Machine-learning estimates, not calculations

According to ML-r²SCAN+rVV10, the Cmcm ZrGe2(010)/Fm-3m ZrO2(111) interface (remark: this method failed a lab check: work of separation) has an ideal work of separation (W_sep) of 1.2 J/m^2. According to ML-r²SCAN+rVV10, the F-43m LiZnN(100)/I41/a ZrGeO4(001) interface has an ideal work of separation (W_sep) of 1.1 J/m^2. At the ML-r²SCAN+rVV10 level, Fm-3m Fe3Si(111) on R32 Ni3S2(10-11) shows an ideal work of separation (W_sep) of 2.5 J/m^2. According to ML-r²SCAN+rVV10, P63/mmc ZrNi3(0001) on Fm-3m KCl(100) (remark: this method failed a lab check: work of separation) has an ideal work of separation (W_sep) of 0.6 J/m^2.